# Neural-network predictions for materials that may not exist (not simulated directly)

ML-DFT (r2SCAN) predicts that cubic Bi5Y3O12 (space group I-43m) has a mean longitudinal polar phonon of 52.2 meV.
ML-DFT (r2SCAN) predicts that CdY2S4 (space group P-6) has a mean longitudinal polar phonon of 35.8 meV.
ML-r²SCAN+rVV10 and r²SCAN predicts that orthorhombic La2SrTe4 (space group Pnma) has a mean longitudinal polar phonon of 18.2 meV.
ML-DFT (r2SCAN) predicts that tetragonal ordered Zn0.8Cd0.2S (space group I-4m2) has a mean longitudinal polar phonon of 39.9 meV.
ML-DFT (r2SCAN) gives orthorhombic Ga2YLaO6 (space group Pmc2_1) a mean longitudinal polar phonon of 70.1 meV.
ML-DFT (r2SCAN) gives monoclinic Ti4Ca3BaO12 (space group Pm) a mean longitudinal polar phonon of 80.5 meV.
ML-DFT (r2SCAN) predicts that cubic PdMg15S16 (space group Im-3m) has a mean longitudinal polar phonon of 43.7 meV.
ML-DFT (r2SCAN) gives Sm3InS6 (space group Pnnm) a mean longitudinal polar phonon of 33.5 meV.
ML-DFT (r2SCAN) gives orthorhombic PdLi2O2 (space group Immm) a mean longitudinal polar phonon of 73.0 meV.
ML-DFT (r2SCAN) gives orthorhombic Ag2CdSiS4 (space group I222) a mean longitudinal polar phonon of 26.0 meV.
ML-r²SCAN+rVV10 and r²SCAN predicts that rhombohedral InBaLiTe2 (space group R-3) has a mean longitudinal polar phonon of 16.9 meV.